| crystal | symmetry | method | conduction-band effective mass [mₑ] |
|---|---|---|---|
| Sr2TiGe4O10 | P-1, triclinic | ML-DFT (r2SCAN) | 3 |
| Li2AgF5 | C2/c, monoclinic | ML-DFT (r2SCAN) | 7 |
| Sr3Ca3B2I6N4 | P-1, triclinic | ML-r2SCAN+rVV10 | 0.6 |
| SrPdO3 | Cmcm, orthorhombic | ML-DFT (r2SCAN) | 1.5 |
| C10H15N3O8 | R-3c, rhombohedral | ML-r2SCAN+rVV10 | 10 |
| K2ScBiS4 | P2/m | ML-r2SCAN+rVV10 | 0.7 |
| K9Li6V3Hg6O22 | C2/m | ML-DFT (r2SCAN) | 2.2 |
| KInGa2I4 | P2/m | ML-r2SCAN+rVV10 | 0.3 |
| Li4CrNbO6 | C2 | ML-r2SCAN+U | 2.4 |
| Ac3PuTl18Se12S3 | Pnma, orthorhombic | ML-r2SCAN+rVV10 | 1.4 |
| BiMgO3 | R3 | ML-r2SCAN+U | 1.3 |
| Ba13MnCo6Re4O38 | P-3m1, trigonal | ML-r2SCAN+U | 6 |
| Rb3Sr2NbO6 | C2/m, monoclinic | ML-r2SCAN+rVV10 | 1.0 |
| FrK(ClO4)2 | R-3m, rhombohedral | ML-DFT (r2SCAN) | 0.5 |
| La3InO6 | R-3, rhombohedral | ML-DFT (r2SCAN) | 0.5 |
| Mg4AlCd4AgTe6Se4 | P3, trigonal | ML-r2SCAN+rVV10, without spin-orbit coupling, over all directions | 0.18 |
| MnTcMoCl10 | Cc, monoclinic | ML-r2SCAN+U+rVV10 | 7 |
| Rb2PdIBr3 | Amm2, orthorhombic | ML-r2SCAN+rVV10 | 0.8 |
| Tl5Cr2F12 | C2/m, monoclinic | ML-r2SCAN+U | 2.4 |
| RbUS3Br | P21/m, monoclinic | ML-r2SCAN+rVV10 | 15 |
| ZnAg2F4 | I41/a | ML-DFT (r2SCAN) | 0.5 |
| Rb3NbTeS3 | F-43m, cubic | ML-r2SCAN+rVV10 | 1.5 |
| CsRbBaMoS6 | P21/m | ML-r2SCAN+rVV10 | 2.4 |
| Hf3Zn2FeCl18 | P21, monoclinic | ML-r2SCAN+U+rVV10 | 20 |